Surrogate-model predictions

Pd5B2(100) on top of PrPt2(110)
functional: estimated r²SCAN+rVV10
work of separation: 3.12 J/m²